These calculated values have been blurred a little, so none is exact

compound  space group  system  theory  remark  result
ferroelectric orthorhombic HfO2  -  nearest-neighbor pair of Y replacing a Hf atom and Ta on the Hf site  approximate HSE06  -  binding energy (positive if they attract) (between neutral defects) 4.07 eV
zinc-blende GaP  F-43m  substitutional Si on the Ga sublattice next to a missing Ga atom  approximate HSE06  Si_Ga–v_Ga can rearrange into a lower defect; v_Ga can rearrange into a lower defect  stabilization energy of the pair in Si_Ga(+1) + v_Ga(-1) → Si_Ga–v_Ga(0) 0.94 eV